SbC — ML-estimated shear modulus: 46.0 GPa
Be₄Bi₁₈Eu₂₁; ML-estimated shear modulus; 20 GPa
PGaBAu is associated with an ML-estimated shear modulus μ of 39.6 GPa.
The ML-estimated shear modulus of Fe₂IrB₂ is on the order of 106 GPa.